# A fitted model's guesses for possibly hypothetical materials (not calculations)

monoclinic Br8Cs2Hg3 in Cm; ML-r²SCAN+rVV10; estimated Eg: 2.47 eV